Estimates, from a fitted model

For each compound: ML-estimated phononic thermal conductivity [W/(m K)]; ML-estimated atomic volume [Å^3]; ML-estimated thermal conductivity λ [W/(m K)]
Bi$_2$Te$_{2.85}$Se$_{0.15}$ = 0.96 33.5 1.16
MnCu4P2 = 1.58 13.17 9.0
ytterbium nickel copper antimonide YbNi$_{0.2}$Cu$_{0.8}$Sb = 2.53 21.8 2.37
GeBiTe$_3$ (R$\bar{3}$, rhombohedral) = 0.75 32.4 0.74
magnesium nickel phosphide Mg$_{2.17}$Ni$_{11.83}$P$_7$ = 3.36 12.22 7.1
Ta0.81Co0.97Ni0.03Sb = 2.76 17.57 3.38
RhSb$_2$Te = 3.34 24.8 3.44
NbAlOs$_2$ intermetallic = 10.9 14.58 10.4
europium iron osmium arsenide Eu$_{0.96}$Fe$_{0.8}$Os$_{3.2}$As$_{11.94}$ (Im$\bar{3}$, cubic) = 3.58 18.36 3.03
DyMn$_{0.93}$Sb$_{1.8}$Bi$_{0.2}$ = 1.57 24.5 6.8
silver phosphide Ag$_3$P = 0.88 17.45 26.3
Sb$_5$Si$_{16}$Rh$_{10}$ = 7.9 16.31 10.7
cesium magnesium bismuth selenide Cs$_2$MgBi$_2$Se$_5$ = 0.59 32.8 0.402
Gd$_3$MgSnAs$_2$P$_3$ = 2.59 23.0 1.67
Zr$_2$Co$_{12}$Hg$_7$ intermetallic = 3.21 14.93 10.9
barium aluminum arsenide Ba$_5$Al$_2$As$_6$ = 0.99 31.2 0.98
Ge$_2$Sb$_2$S$_5$ = 1.17 23.9 1.12
cerium indium antimonide Ce$_5$In$_2$Sb$_6$ = 1.74 31.2 1.15
Sb$_{0.1}$Ag$_4$S$_7$P$_{1.9}$ = 0.315 21.2 0.358
cobalt platinum phosphide CoPtP$_6$ = 22.3 15.47 15.2
BaNb4S2 = 4.73 20.1 8.6
AlPdPt = 2.67 14.36 24.8
ytterbium magnesium bismuth germanide YbMg$_2$Bi$_{1.9}$Ge$_{0.1}$ = 2.59 29.4 2.63
terbium iron phosphide TbFeP = 7.8 17.08 4.20